Machine-learning estimates for possibly hypothetical materials (not simulated directly)

ML-r²SCAN gives Nb5Zn2InFe4C8 in C2/m, #12 an interband part of Im ε(ω) at a photon energy of 2 eV of 20.8.

ML-r²SCAN gives Y4MgAuAg2 in R-3m an interband part of Im ε(ω) at a photon energy of 2 eV of 10.9.

ML-r²SCAN gives Si3Sn2BPd10 in R3c an interband part of Im ε(ω) at a photon energy of 2 eV of 21.8.

ML-r²SCAN gives La2Ni4SbAs3 in P-4m2, #115 an interband part of Im ε(ω) at a photon energy of 2 eV of 15.3.

ML-r2SCAN+rVV10 gives ordered YTe0.25Se0.75 in P63/mmc, #194 an interband part of Im ε(ω) at a photon energy of 2 eV of 4.84.

ML-r²SCAN predicts that WNiB4 in P-1, #2 has an interband part of Im ε(ω) at a photon energy of 2 eV of 17.7.

ML-r²SCAN predicts that ZnCo2 in Fd-3m, #227 has an interband part of Im ε(ω) at a photon energy of 2 eV of 17.3.

ML-r²SCAN gives Zn3Si2Ag4Au4 in P-4m2, #115 an interband part of Im ε(ω) at a photon energy of 2 eV of 17.3.

ML-r²SCAN predicts that W3Pd2 in I4/mmm, #139 has an interband part of Im ε(ω) at a photon energy of 2 eV of 28.7.

ML-r2SCAN+rVV10 gives Sn6As2Se3S in C2/m, #12 an interband part of Im ε(ω) at a photon energy of 2 eV of 46.0.

ML-r²SCAN predicts that Sc9HfZr2 in P4/mmm, #123 has an interband part of Im ε(ω) at a photon energy of 2 eV of 15.2.

ML-r²SCAN gives ZrFeSi3Sn10Sb6 in R-3m, #166 an interband part of Im ε(ω) at a photon energy of 2 eV of 26.7.

ML-r²SCAN gives SrPu3SiPd11 in Pmmm, #47 an interband part of Im ε(ω) at a photon energy of 2 eV of 20.4.

ML-r²SCAN predicts that Ag2B in Pnnm, #58 has an interband part of Im ε(ω) at a photon energy of 2 eV of 11.9.

ML-r²SCAN predicts that Mn4PtN2 in Cmcm has an interband part of Im ε(ω) at a photon energy of 2 eV of 18.1.

ML-r²SCAN predicts that La4Ni in I4/m, #87 has an interband part of Im ε(ω) at a photon energy of 2 eV of 22.9.

ML-r²SCAN predicts that CaAg11Bi7Pd22 in C2/m has an interband part of Im ε(ω) at a photon energy of 2 eV of 17.7.

ML-r²SCAN predicts that Mg2CrVN4 in P2/m, #10 has an interband part of Im ε(ω) at a photon energy of 2 eV of 6.39.

ML-r²SCAN predicts that Sr6Cd3In4Ge3O5 in P4/mmm, #123 has an interband part of Im ε(ω) at a photon energy of 2 eV of 14.0.

ML-r²SCAN gives ScRu5Ga4 in P4/mmm, #123 an interband part of Im ε(ω) at a photon energy of 2 eV of 7.2.

ML-r²SCAN gives La2SiSnAu in P4/mmm an interband part of Im ε(ω) at a photon energy of 2 eV of 16.6.

ML-r²SCAN gives FrInCd in P4/nmm, #129 an interband part of Im ε(ω) at a photon energy of 2 eV of 18.2.

ML-r²SCAN predicts that Ca4YMgSb6 in P4/mmm, #123 has an interband part of Im ε(ω) at a photon energy of 2 eV of 4.17.

ML-r2SCAN+rVV10 predicts that Na2InBi2 in P21/m, #11 has an interband part of Im ε(ω) at a photon energy of 2 eV of 16.0.